# A fitted model's guesses (not simulated directly)

We ran ML-r2SCAN+rVV10 on Pm-3m ScPd3(111) on P4/mmm MnPd(110) and found that its contact potential difference Φ(film) − Φ(substrate) is 0.34 eV. When Cs$_{3}$MnInBrCl$_{7}$ (No. 9) is calculated with ML-r2SCAN+rVV10, the energy separation to the next valence band of the same spin is 0.073 eV. When YZr$_{3}$C$_{3}$Cl$_{2}$ (No. 156) is calculated with ML-r²SCAN, the DOS at the Fermi level is 0.212 per eV per atom. When Bi$_{2}$MgTiO$_{6}$ (No. 14) is calculated with ML-r2SCAN+U shifted to the HSE06 gap, the predicted E$_{onset}$ − E$_{g}$ is 0.220 eV. When La$_{3}$BiTe$_{6}$ (No. 2) is calculated with ML-r2SCAN shifted to the HSE06 gap + SOC, the coefficient of direct absorption for 589 nm light is 24.6 per μm. When Cu$_{2}$Pd$_{7}$Al$_{2}$ (No. 12) is calculated with ML-r²SCAN, the interband ε$_{2}$ at 5 eV is 5.34. When LaNb$_{2}$B$_{6}$ (No. 160) is calculated with ML-r²SCAN, the elastic stiffness constant C$_{11}$ is 490 GPa. We ran ML-r2SCAN+rVV10 shifted to the HSE06 gap on C$_{3}$H$_{10}$NCl (No. 11) and found that its direct absorption edge (α = 1 μm⁻¹) is 7.28 eV. We ran ML-r²SCAN on Bi$_{3}$IrO$_{7}$ (No. 63) and found that its elastic stiffness constant C$_{13}$ is 106 GPa. When ScAu$_{2}$ (No. 129) is calculated with ML-r²SCAN, the −ε$_{1}$/ε$_{2}$ at 633 nm is 0.00. We ran ML-r²SCAN on NiPt$_{3}$ (No. 139) and found that its maximum ρλ over the transport axes is 8.1 ×10⁻¹⁶ Ω m². When CoGa$_{5}$(PO$_{4}$)$_{6}$ (No. 146) is calculated with ML-r2SCAN+U shifted to the HSE06 gap, the theoretical maximum power conversion efficiency of a 0.5 μm thick solar cell from direct absorption is 3.0 %.